# Estimates from a network trained on simulations for known or invented materials (not first-principles results)

InP(001) with a PtZn overlayer / ML-DFT (r2SCAN) / energy per unit interface area 0.76 J/m2